Estimates, from a fitted model

ML-estimated band gap [eV]:
P<sub>4</sub>Na<sub>2</sub>O<sub>11</sub> (No. 12) | 7.45
CoS<sub>3</sub> | 1.22
Cs2P2Bi2Se9 | 1.50
MgCuIF | 3.12
Er<sub>3</sub>Al<sub>0.5</sub>GeSe<sub>5.6</sub>S<sub>1.4</sub> | 1.88
K2Pd0.9Pb2.1S4 | 1.35
Ag<sub>5</sub>Pt<sub>0.2</sub>Te<sub>1.8</sub>Cl | 0.94
CaMg<sub>2</sub>AlSb<sub>3</sub> | 0.75
NbNi<sub>2</sub>ScO<sub>6</sub> | 2.76
CsGeS (Pnna) | 2.05
Sr<sub>2</sub>Zn<sub>0.2</sub>Be<sub>0.8</sub>O<sub>2</sub>Cu<sub>2</sub>Se<sub>2</sub> | 2.40
Al<sub>0.62</sub>Ga<sub>0.38</sub>As | 2.15
Mn<sub>0.96</sub>Cd<sub>0.04</sub>I<sub>2</sub> | 4.08
CsCuGeS<sub>3</sub> | 2.24
DyIn2.3Ga0.7S6 | 1.98
Na<sub>2</sub>ReH<sub>9</sub> | 5.43